{"formula": "Ca₃Ti₂O₇ (100) [Cmc2₁]/Sm₂O₂S (011̄1) [P3̄m1] interface", "xc": "ML-r²SCAN+rVV10", "remark": "this method failed a lab check", "work of separation W_sep [J m⁻²]": 1.07}
{"formula": "Sn (100) [I4₁/amd]/SrZrN₂ (101̄4) [R3̄m] interface", "xc": "ML-r²SCAN+rVV10", "remark": "this method failed a lab check", "work of separation W_sep [J m⁻²]": 0.94}
{"formula": "LiPb (112̄0) [R3̄m]/TaB₂ (101̄1) [P6/mmm] interface, fit 2", "xc": "ML-r²SCAN+rVV10", "remark": "this method failed a lab check", "work of separation W_sep [J m⁻²]": 1.43}
{"formula": "BaAg₅ (101̄0) [P6/mmm]/CuInO₂ (011̄2) [R3̄m] interface", "xc": "ML-r²SCAN+rVV10", "remark": "this method failed a lab check", "work of separation W_sep [J m⁻²]": 1.30}
{"formula": "Nd (0001) [P6₃/mmc]/Cr (111) [Im3̄m] interface", "xc": "ML-r²SCAN+rVV10", "remark": "this method failed a lab check", "work of separation W_sep [J m⁻²]": 3.07}
{"formula": "ZnSe (110) [F4̄3m]/NaI (110) [Fm3̄m] interface", "xc": "ML-r²SCAN+rVV10", "remark": "this method failed a lab check", "work of separation W_sep [J m⁻²]": 0.29}
{"formula": "Ca (111) [Fm3̄m]/La₂Pd₂O₅ (100) [P4₂/m] interface", "xc": "ML-r²SCAN+rVV10", "remark": "this method failed a lab check", "work of separation W_sep [J m⁻²]": 3.26}
{"formula": "Nb₂O₅ (100) [C2/c]/Co₂MnGa (100) [Fm3̄m] interface", "xc": "ML-r²SCAN+rVV10", "remark": "this method failed a lab check", "work of separation W_sep [J m⁻²]": 2.82}
{"formula": "LaBi (100) [Fm3̄m]/Al₂O₃ (0001) [R3̄c] interface, fit 2", "xc": "ML-r²SCAN+rVV10", "remark": "this method failed a lab check", "work of separation W_sep [J m⁻²]": 1.26}
{"formula": "Ba₅Sb₄ (201) [Cmce]/KLaTe₂ (101̄4) [R3̄m] interface", "xc": "ML-r²SCAN+rVV10", "remark": "this method failed a lab check", "work of separation W_sep [J m⁻²]": 0.61}
{"formula": "PtCoO₂ (0001) [R3̄m]/ZnSnAs₂ (101) [I4̄2d] interface, fit 2", "xc": "ML-r²SCAN+rVV10", "remark": "this method failed a lab check", "work of separation W_sep [J m⁻²]": 3.48}
{"formula": "RbHoSe₂ (0001) [R3̄m]/MoTe₂ (0001) [P6₃/mmc] interface, fit 2", "xc": "ML-r²SCAN+rVV10", "remark": "this method failed a lab check", "work of separation W_sep [J m⁻²]": 0.22}
{"formula": "TlBiS₂ (0001) [R3̄m]/Al (111) [Fm3̄m] interface", "xc": "ML-r²SCAN+rVV10", "remark": "this method failed a lab check", "work of separation W_sep [J m⁻²]": 0.41}
{"formula": "In (101) [I4/mmm]/LaYO₃ (110) [Pnma] interface", "xc": "ML-r²SCAN+rVV10", "remark": "this method failed a lab check", "work of separation W_sep [J m⁻²]": 0.90}
{"formula": "Im-3m Fe(110) on Pnma Bi2S3(100), fit 2", "xc": "ML-r²SCAN+rVV10", "remark": "this method failed a lab check", "work of separation W_sep [J m⁻²]": 2.14}
{"formula": "SrGa₄ (112) [I4/mmm]/ZrC (100) [Fm3̄m] interface", "xc": "ML-r²SCAN+rVV10", "remark": "this method failed a lab check", "work of separation W_sep [J m⁻²]": 1.64}
{"formula": "YSi₂ (001) [I4₁/amd]/AlP (110) [F4̄3m] interface", "xc": "ML-r²SCAN+rVV10", "remark": "this method failed a lab check", "work of separation W_sep [J m⁻²]": 1.07}
{"formula": "LiZnP (110) [F4̄3m]/ZnSb₂O₆ (100) [P4₂/mnm] interface", "xc": "ML-r²SCAN+rVV10", "remark": "this method failed a lab check", "work of separation W_sep [J m⁻²]": 1.38}
{"formula": "SrSe (100) [Fm3̄m]/B₂SbP (001) [P4̄m2] [zincblende (100)] interface", "xc": "ML-r²SCAN+rVV10", "remark": "this method failed a lab check", "work of separation W_sep [J m⁻²]": 0.65}
{"formula": "GaP (110) [F4̄3m]/KInTe₂ (211) [I4/mcm] interface", "xc": "ML-r²SCAN+rVV10", "remark": "this method failed a lab check", "work of separation W_sep [J m⁻²]": 0.41}
{"formula": "AlN (0001)A [P6₃mc]/ThRh₃ (111) [Pm3̄m] interface", "xc": "ML-r²SCAN+rVV10", "remark": "this method failed a lab check", "work of separation W_sep [J m⁻²]": 3.59}
{"formula": "Fm-3m Cu(100) on Pm-3m TlCl(110), fit 2", "xc": "ML-r²SCAN+rVV10", "remark": "this method failed a lab check", "work of separation W_sep [J m⁻²]": 0.84}
{"formula": "CuS₂ (100) [Pa3̄]/CuBSe₂ (110) [I4̄2d] interface", "xc": "ML-r²SCAN+rVV10", "remark": "this method failed a lab check", "work of separation W_sep [J m⁻²]": 0.43}
{"formula": "Pn-3m SiC2N4(110) on I4/m Nb5Te4(110)", "xc": "ML-r²SCAN+rVV10", "remark": "this method failed a lab check", "work of separation W_sep [J m⁻²]": 0.40}